* Al7Ga4Cu2F7 (aluminum gallium copper fluoride) in C2/m, no. 12: ML-r2SCAN meta-GGA C33 111 GPa
* CuAu4Zn in C2/m: ML-r2SCAN meta-GGA C33 178 GPa